Estimates, from a fitted model

ML-estimated highest optical phonon frequency [cm⁻¹]
LiK3(IrO3)2: 683
Dy3NPb: 355
Ni2TmVO6: 828
PrSc13P9: 371
Ba2FeTeO6: 726
Zr(TeO4)2: 906
Cu0.9Mg0.1CrO4: 948
Hf2GaGe: 266
RbNiC2: 1966
Ta1.03Se1.5S0.5: 354
BaHBrO: 2406
GaSiH9C3Cl2O: 2882
Rb4FeO3: 503
Cd3As1.48P0.52: 284
CuH4Pb2(BrO2)2 (P4mm, no. 99): 3052
Ba0.25Pb0.75F2: 339
Na6Mn0.95Fe0.05Cl8: 233
ScNbS4: 413
HoAsS4: 438
TiAs2 (C2/m, no. 12): 310
CsAlN2: 978
K3Ta4H15: 1899
R-3m FeAuO2: 685
Pr6S10O39: 1260
TlSiSeN: 1007
SrSc2NiO5: 792
Ba3SiSe3S11: 575
F: 1108
NdMnSe3: 232
Rb2KY0.99Cr0.01Br6: 208
Na2Si3GeO9: 1124
CrCu(AsS3)2: 450